compound, space group, theory, electron effective mass [electron masses]
triclinic La8 N14 O4 Si5 Zn3, P-1, ML-r2SCAN meta-GGA, 1.80
triclinic H8 K2 Mg1 N4, P-1, ML-r2SCAN meta-GGA, 0.48
monoclinic Ag3 F11 Sr2 Te4, P2₁/c, ML-r2SCAN meta-GGA, 1.54
cubic cadmium lead fluoride CdPbF₆, Fm-3m, ML-r2SCAN meta-GGA, 0.54
tetragonal Cu2 F10 Hg5 O4 Pu1, I4/mmm, ML-r2SCAN meta-GGA, 5.2
Te2O3(VO4)2, P21/m, ML-r2SCAN meta-GGA, 1.49
Na2MnI2Cl2, Cmmm, ML-r2SCAN+U+rVV10, 3.0
monoclinic As1 Hf4 Mg1 N4 O8 Sb1, Cm, ML-r2SCAN meta-GGA, 0.68
orthorhombic Ag5 Cl2 Sb1 Se4, Amm2, ML-r2SCAN meta-GGA, 0.207
monoclinic Al1 Li1 P2 S6, C2/c, ML-r2SCAN+rVV10, 0.88
orthorhombic silver tantalum tungsten oxide AgTaWO₆, Ima2, ML-r2SCAN meta-GGA, 1.73
monoclinic cesium nickel neptunium selenide Cs₂Ni₂NpSe₄, C2/m, ML-r2SCAN meta-GGA, 3.3
tetragonal P2 S8 Sr1 Th1, P4₂/mbc, ML-r2SCAN+rVV10, 2.25
Mn2Al4Hg2IrSe10, P-1, ML-r2SCAN+rVV10, 0.66
monoclinic strontium zinc fluoride SrZn₃F₈, Cm, ML-r2SCAN meta-GGA, 0.52
La2PdW3Se8S5, P21, ML-r2SCAN+rVV10, 2.06
rhombohedral Al1 Ga1 O4 Si1, R3c, ML-r2SCAN meta-GGA, 1.08
rhombohedral radium strontium selenide RaSrSe₂, R-3m, ML-r2SCAN+rVV10, 0.41
trigonal zirconium tin oxide Zr₂SnO₆, P-31m, "ML-HSE06 with spin-orbit coupling where it matters, over all directions", 0.55
monoclinic C₁₂H₁₅SbO, P2₁, ML-r2SCAN+rVV10, 4.3
monoclinic yttrium molybdenum oxide Y₂MoO₅, P2/m, ML-r2SCAN+U, 2.41
trigonal rubidium calcium neptunium bromide RbCaNpBr₆, P-31c, ML-r2SCAN+U+rVV10, 37
tetragonal table salt, I4/mmm, ML-r2SCAN meta-GGA, 0.41
triclinic Ge1 O7 Se2, P1, ML-r2SCAN+rVV10, 0.97
triclinic F2 Ge15 H15 O3 P1, P-1, ML-r2SCAN+rVV10, 1.21
tetragonal O3 Sb2 Te3 Y6, I4₁md, ML-r2SCAN meta-GGA, 0.62
Mn2GeCl6, C2/m, ML-r2SCAN+U+rVV10, 1.22
monoclinic rubidium barium uranium oxide Rb₃Ba₂UO₆, C2/m, ML-r2SCAN+U, 1.72
Rb3La2YO6, I4/mmm, ML-r2SCAN meta-GGA, 0.62
triclinic H12 O14 P2 Si6 Zn1, P-1, ML-r2SCAN+rVV10, 2.07
monoclinic barium titanium fluoride Ba₂TiF₈, Cm, ML-r2SCAN meta-GGA, 29
Cs2PoBr4I2, I4/mmm, ML-r2SCAN+rVV10, 0.41